Predictions of a model fitted to DFT for real and hypothetical materials.

With ML-DFT (PBEsol), we obtain for HoFe2Ge2 (space group I4/mmm) a resistivity at 300 K of 23.7 μΩ cm.
Calculations on the (010) surface plane of orthorhombic CaSiN$_2$ (space group P2$_1$2$_1$2$_1$) with ML-r2SCAN meta-GGA yield an ionization potential of 4.10 eV.
With ML-r²SCAN+rVV10, we obtain for neutral V$_{\mathrm{O}}$ in tetragonal BaLi$_2$O$_2$ (space group I4$_1$/amd) (O-rich limit) a formation energy of 6.31 eV.
With ML-r2SCAN meta-GGA, we obtain for the (210) surface plane of tetragonal Mn$_5$CoGa$_2$ (space group P$\bar{4}$m2) a surface energy of 1.71 J/m2.
Calculations on the Al$_{0.8125}$Ga$_{0.1875}$As$_{0.0625}$Sb$_{0.9375}$/In$_{0.125}$Al$_{0.125}$Ga$_{0.75}$Sb interface, coherently strained to (001)-oriented InAs with ML-HSE06 + SOC (remark: this method failed a lab check) yield an electron barrier from the first layer into the second of -0.35 eV.
Calculations on the (110) surface plane of cubic Zr$_3$NbO (space group Pm$\bar{3}$m) with ML-r²SCAN+rVV10 yield a work function of 3.19 eV.
Calculations on Zr2Pt2AlSb (space group I-42d) (temperature: 300) with ML-r2SCAN meta-GGA yield a mean lattice thermal conductivity with one isotope of each element at 300 K by the Boltzmann equation in r2SCAN of 13.4 W/(m K).
With ML-HSE06 + SOC, we obtain for the In$_{0.4375}$Ga$_{0.5625}$P$_{0.4375}$Sb$_{0.5625}$/CdS$_{0.75}$Te$_{0.25}$ interface, coherently strained to (001)-oriented GaSb (remark: this method failed a lab check) a hole barrier from the first layer into the second of 0.98 eV.
Calculations on rhombohedral GeMo$_4$PW$_2$ (space group R$\bar{3}$) with ML-r2SCAN meta-GGA yield a predicted band gap of 0.00 eV.
Calculations on the SrHfO$_3$/La$_{0.5}$Bi$_{0.5}$LuO$_3$ interface, coherently strained to (001)-oriented LaGaO$_3$ with an ML model of a dielectric-dependent hybrid + SOC (remark: this method failed a lab check) yield a hole barrier from the first layer into the second of -1.43 eV.
With ML-r2SCAN meta-GGA, we obtain for the (01-12) surface of Mn2Ti3Sn(AsO4)6 (space group R3) a surface energy of 0.63 J/m2.
With ML-r²SCAN+rVV10, we obtain for the (010) surface plane of orthorhombic C$_8$H$_8$N$_2$ (space group P2$_1$2$_1$2$_1$) an ionization potential of 5.43 eV.